Neural-network predictions for materials that may not exist (not first-principles results):

## amorphous Ti0.66Zr0.34O2
ML-r2SCAN+rVV10 results
remark: a learned potential made the glass
ΔEf: -3.43 eV per atom